Machine-learning estimates, not calculations

film of cubic HfC (100) on rhombohedral FeBO₃ (101̄4) by surrogate r2SCAN+rVV10 (remark: this method failed a lab check: work of separation) => work of separation 1.25 J/m²
film of cubic LaNi₂ (100) on cubic CoGa (110) by surrogate r2SCAN+rVV10 => work of separation 2.94 J/m²